Machine-learning estimates, not calculations

P63mc CdBr2(0001) [4H polytype] on Imma Ca3GeO(110) by ML-r2SCAN+rVV10 → work of separation 0.57 J/m²
film of Ti2GaN (0001) on CaSnF6 (11-20) by ML-r2SCAN+rVV10 (remark: this method failed a lab check: work of separation) → work of separation 3.21 J/m²
film of BaMoO3 (110) on Pb3O4 (100) by ML-r2SCAN+rVV10 (remark: this method failed a lab check: work of separation) → work of separation 2.23 J/m²
film of V2GaC (10-10) on TiO2 (110) [P42/mnm] by ML-r2SCAN+rVV10 (remark: this method failed a lab check: work of separation) → work of separation 1.45 J/m²
P4/mmm MnGa(001) on P63/mmc NiAs(10-10) by ML-r2SCAN+rVV10 → work of separation 2.78 J/m²
film of hexagonal La (0001) on cubic C (111) by ML-r2SCAN+rVV10 (remark: this method failed a lab check: work of separation) → work of separation 4.46 J/m²
Pm-3m VRh3(110) on R-3 La4Ti3O12(10-14) by ML-r2SCAN+rVV10 (remark: this method failed a lab check: work of separation) → work of separation 1.84 J/m²
film of In (101) on Ir (110) by ML-r2SCAN+rVV10 → work of separation 3.71 J/m²
Fm-3m NbN(100) on P-3m1 Ag2BaS2(0001) by ML-r2SCAN+rVV10 (remark: this method failed a lab check: work of separation) → work of separation 0.98 J/m²
film of Pd (100) on YFeO3 (001) by ML-r2SCAN+rVV10 (remark: this method failed a lab check: work of separation) → work of separation 1.84 J/m²
film of LaRh (010) on ZrMo2 (100) by ML-r2SCAN+rVV10 → work of separation 2.67 J/m²
film of Cu2SnS3 (010) on rhombohedral LaAlO3 (10-14) by ML-r2SCAN+rVV10 → work of separation 1.07 J/m²
film of ScTe (10-10) on trigonal La2O3 (01-11) by ML-r2SCAN+rVV10 (remark: this method failed a lab check: work of separation) → work of separation 0.83 J/m²
Fm-3m LaTe(100) on Pm-3m SrZrO3(100) by ML-r2SCAN+rVV10 (remark: this method failed a lab check: work of separation) → work of separation 0.95 J/m²
film of AlP (110) on YScO3 (100) by ML-r2SCAN+rVV10 → work of separation 1.99 J/m²
film of CoSn (10-10) on WB2 (0001) by ML-r2SCAN+rVV10 → work of separation 4.39 J/m²